These calculated values have been blurred a little, so none is exact.

In this work, the interfacial segregation energy (Si bulk reference) for Sb in place of Ge or Si at the interface of Si0.75Ge0.25 on Si(001) (1.69×10¹⁴ per cm²) (remark: the alloy is an ordered stand-in) at the approximate HSE06 level is -0.02 eV.
The predicted impurity segregation energy (interface minus bulk Al<sub>0.5</sub>Ga<sub>0.5</sub>As) for iron substituted for aluminum or gallium at the interface between Al<sub>0.5</sub>Ga<sub>0.5</sub>As and the GaAs(001) substrate (2D concentration of 1.56×10¹⁴ atoms per cm²), using approximate r2SCAN, is about -0.1 eV.
[approximate HSE06] The impurity segregation energy (interface minus bulk InP) for antimony substituted for arsenic or phosphorus at the interface between In<sub>0.5</sub>Al<sub>0.5</sub>As and the InP(001) substrate (2D concentration of 1.43×10¹⁴ atoms per cm²) is about -0.06 eV.
Result for Na as an interstitial at the interface of GaAs on Ge(110) (1.46×10¹⁴ per cm²), approximate HSE06 level, impurity segregation energy (interface minus bulk GaAs): -0.2 eV.
In the case of substitutional Se on Ge or Si sites at the Si<sub>0.5</sub>Ge<sub>0.5</sub>/Ge(001) interface (2D concentration of 0.78×10¹⁴ atoms per cm²) (remark: the alloy is an ordered stand-in), the interfacial segregation energy (Ge bulk reference) from approximate r2SCAN is about -0.1 eV.
Method: approximate HSE06; property: impurity segregation energy (interface minus bulk Si<sub>0.5</sub>Ge<sub>0.5</sub>); structure: substitutional Sb on Ge or Si sites at the Si<sub>0.5</sub>Ge<sub>0.5</sub>/Ge(001) interface (2D concentration of 1.55×10¹⁴ atoms per cm²) (remark: the alloy is an ordered stand-in); value: about 0.00 eV.
With the approximate HSE06 functional, the interfacial segregation energy (Ge bulk reference) for Pb_Ge or Pb_Si at the Ge/Si(111) interface (2D concentration of 1.95×10¹⁴ atoms per cm²) works out to -0.14 eV.
Our approximate r2SCAN estimate of the interfacial segregation energy (Si bulk reference) for Tl in place of Ge or Si at the interface of Si0.5Ge0.5 on Si(111) (1.95×10¹⁴ per cm²) (remark: the alloy is an ordered stand-in) is about -0.2 eV.
Density functional theory with approximate HSE06 puts the impurity segregation energy (interface minus bulk GaAs) for H as an interstitial at the interface of Al0.25Ga0.75As on GaAs(001) (1.56×10¹⁴ per cm²) at -0.06 eV.
Q: What is the approximate r2SCAN interfacial segregation energy (Si bulk reference) for interfacial Cl_i in Si<sub>0.5</sub>Ge<sub>0.5</sub>/Si(001) (2D concentration of 1.69×10¹⁴ atoms per cm²) (remark: the alloy is an ordered stand-in)? A: about -0.1 eV.
With the approximate r2SCAN functional, the interfacial segregation energy (Ge bulk reference) for the GaAs/Ge(001) heterojunction with Se replacing an interfacial Ge atom (2D concentration of 0.78×10¹⁴ atoms per cm²) works out to -0.43 eV.
The table lists the approximate r2SCAN impurity segregation energy (interface minus bulk GaAs) for the N-on-As substitutional defect at the interface of Al<sub>0.25</sub>Ga<sub>0.75</sub>As on (001)-oriented GaAs (2D concentration of 0.78×10¹⁴ atoms per cm²) as about -0.33 eV.
In approximate HSE06, the interfacial segregation energy (Si bulk reference) associated with Tl incorporated on Ge or Si sites at the boundary between the Si<sub>0.5</sub>Ge<sub>0.5</sub> layer and the underlying Si(001) (2D concentration of 1.69×10¹⁴ atoms per cm²) (remark: the alloy is an ordered stand-in) is about -0.30 eV.
The entry for Se in place of Ge or Si at the interface of Si on Si0.75Ge0.25(001) (1.66×10¹⁴ per cm²) (remark: the alloy is an ordered stand-in) records the approximate HSE06 impurity segregation energy (interface minus bulk Si<sub>0.75</sub>Ge<sub>0.25</sub>) as about -0.1 eV.
